Surrogate-model predictions

Within estimated r2SCAN+rVV10, a PbFCl-type CaHBr (001)/rhombohedral Bi2Te2Se (0001) junction is found to have a W_sep of 0.2 J/m².
a hexagonal SrAgP (10-10)/cation-ordered rock-salt Li3NbO4 (100) junction was studied in estimated r2SCAN+rVV10, where its W_sep equals 0.5 J/m².
a mullite-type Bi2Al4O9 (010)/orthorhombic ZrGeTe4 (010) junction was studied in estimated r2SCAN+rVV10, where its W_sep equals 0.2 J/m².
a hexagonal PtSb (10-10)/orthorhombic CoAsS (120) junction was studied in estimated r2SCAN+rVV10 (remark: this method failed a lab check: work of separation), where its W_sep equals 0.9 J/m².
Within estimated r2SCAN+rVV10, a monoclinic SrBi2O4 (100)/zircon-type HfSiO4 (100) junction is found to have a W_sep of 0.5 J/m².
an antifluorite Rh2P (110)/orthorhombic GeSe (100) junction was studied in estimated r2SCAN+rVV10 (remark: this method failed a lab check: work of separation), where its W_sep equals 1.2 J/m².
a tetragonal MoSi2 (101)/cubic CsAu (110) junction was studied in estimated r2SCAN+rVV10 (remark: this method failed a lab check: work of separation), where its W_sep equals 1.3 J/m².
Within estimated r2SCAN+rVV10, a monoclinic TiS3 (001)/cubic MgTe2 (100) junction is found to have a W_sep of 0.2 J/m².
a rhombohedral Ni3C (10-14)/cubic AlAs (110) junction was studied in estimated r2SCAN+rVV10 (remark: this method failed a lab check: work of separation), where its W_sep equals 2.9 J/m².
Within estimated r2SCAN+rVV10, a hexagonal Ru (10-10)/cubic BaMoO3 (100) junction is found to have a W_sep of 2.9 J/m².
Within estimated r2SCAN+rVV10, a cubic V3Ge (100)/tetragonal PdHg (101) junction is found to have a W_sep of 2.6 J/m².
a tetragonal Cr5B3 (101)/cubic Cs2TeBr6 (100) junction was studied in estimated r2SCAN+rVV10 (remark: this method failed a lab check: work of separation), where its W_sep equals 0.6 J/m².
Within estimated r2SCAN+rVV10, a L12 VIr3 (100)/α-Ga (001) junction is found to have a W_sep of 4.3 J/m².
Within estimated r2SCAN+rVV10, I41md NbP(101) on R-3 CrI3(0001) (remark: this method failed a lab check: work of separation) is found to have a W_sep of 0.5 J/m².
Within estimated r2SCAN+rVV10, a cubic FeRh (100)/cubic TiC (100) junction is found to have a W_sep of 4.2 J/m².
Within estimated r2SCAN+rVV10, Cmcm VB(010) on R-3m MoB2(10-14) is found to have a W_sep of 4.8 J/m².